Surrogate-model predictions

| crystal | theory | remark | work of separation [J/m²] |
|---|---|---|---|
| I41/a SrMoO4(001) on Cmc21 Bi2GeO5(110) | ML-estimated r²SCAN+rVV10 | - | 0.65 |
| tetragonal BaZrN2 (001)/orthorhombic SiSe2 (110) stack | ML-estimated r²SCAN+rVV10 | - | 0.33 |
| orthorhombic RuB2 (100)/α-GaF3 (01-12) stack | ML-estimated r²SCAN+rVV10 | this method failed a lab check: work of separation | 1.03 |
| Cr (110)–Ti-terminated Ti2GaC (0001) (211 MAX structure) interface | ML-estimated r²SCAN+rVV10 | this method has passed no lab check, and failed one on pairs that react | 4.42 |
| tetragonal SrGa4 (112)/TiO2 (110) (P42/mnm) stack | ML-estimated r²SCAN+rVV10 | this method failed a lab check: work of separation | 1.03 |
| Cmcm Hf3AlN(021) on Pm-3m LiTl(100) | ML-estimated r²SCAN+rVV10 | - | 2.18 |
| Fd-3m NdMg2(110) on P63/mmc Co(0001) | ML-estimated r²SCAN+rVV10 | - | 2.96 |
| trigonal Ni2In3 (10-10)/α-Ti3SiC2 (0001) stack | ML-estimated r²SCAN+rVV10 | - | 3.8 |